Estimates, from a fitted model

Columns: ML-estimated modulus of elasticity [GPa]; ML-estimated linear thermal expansion coefficient [10⁻⁶/K]; ML-estimated bulk modulus K [GPa]; ML-estimated coefficient of thermal conductivity [W m⁻¹ K⁻¹]
Dy2Se3: 83, 12.1, 71, 1.5
Lu2Ge1.8Si0.2O7: 184, 4.8, 165, 3.7
Nb7Pd6: 205, 9.3, 199, 31
Ag2InYN4: 139, 10.0, 121, 6.5
Ti0.88Mo0.12C (Fm-3m): 476, 8.0, 251, 29
Cl0.04K0.96N3: 28.5, 41.8, 18.8, 2.0
Cr2SbPO8: 201, 5.9, 121, 6.5
BBiMo: 153, 9.6, 106, 21
Ti0.89In0.11: 131, 10.3, 105, 5.8
Ti0.48Nb0.52C: 504, 7.6, 273, 41
NaO2Pr: 117, 15.1, 85, 3.1
Cu0.68Ni0.32: 158, 14.8, 155, 180
Dy2Ni0.2175Pt0.6525Si2.95: 162, 10.9, 108, 11
Mn0.25Al0.75C0.96 (Fm-3m): 321, 7.9, 191, 21
RbSi8: 128, 9.1, 82, 15
GeSb: 59, 17.1, 40.8, 18
V2Ge0.85As0.15C (#194): 267, 9.4, 197, 20
Hf0.08Ta0.92C0.94: 507, 7.0, 340, 38
Br2ORu: 46.3, 25.6, 28.8, 3.1
Sn0.95Ga0.05: 49.5, 18.4, 49.9, 30
BCF7In: 17.0, 26.2, 13.3, 1.4
Si6SrV6: 258, 9.6, 146, 7.0
Mg0.8Cd0.2Ni3C0.907 (Pm-3m): 160, 11.4, 162, 13
Ru2SbZr: 255, 8.5, 200, 20